* AlRhO3 (R3m): ML-r2SCAN meta-GGA estimated band gap 2.02 eV